Estimates only: a machine-learned model predicted what each named method would give, and no value below is a calculation or measurement. Some random noise has been added.

Turning to an interface between LaSn3 and Si(110) containing the Ta_i defect (remark: an idealized interface), the estimated r2SCAN energy of segregation (dopant at the optimal interface site minus dopant in the semiconductor) amounts to -2.0 eV.
Based on estimated r2SCAN, the energy of segregation (dopant at the optimal interface site minus dopant in the semiconductor) for Fe at an interstitial site in the interfacial region of TaSn2/Si(001) (remark: an idealized interface) is estimated at about -2.2 eV.
Question: For one Ba atom in place of a host Zn atom in the first coordination shell of an extra Co atom between lattice sites in zinc-blende ZnS (remark: all defects neutral), what is the pair binding energy in estimated HSE06? Answer: 0.7 eV.
Modelling the CoAl(110)/Hf-ended HfB2(0001) (aluminium diboride structure) interface after the addition of a sheet density of 4.7e14 H atoms per cm² (remark: this method has passed no lab check, and failed one on pairs that react) with estimated r2SCAN+rVV10, one finds that the relaxed work of adhesion is 3.63 J/m².
The estimated r2SCAN data give the segregation energy (best interface site versus semiconductor bulk, negative values favour pile-up) for a substitutional Se atom at an interface site in the TiNi3 (relaxed from COD 1010452)/Si(111) stack (remark: an idealized interface) as about -2.0 eV.
Using estimated r2SCAN, we find that the segregation energy (minimum dopant energy over interface sites minus its energy within the semiconductor) for an interface between VIr (relaxed from COD 2310206) and Si(111) containing the Sc interstitial (remark: an idealized interface) is about -3.1 eV.
What does estimated HSE06 give for the neutral-pair binding energy (positive when the pair is more stable than its separate neutral parts) of the nearest-neighbour pair of Cd at a site normally held by B and a single Al interstitial in cubic BN? 4.7 eV.
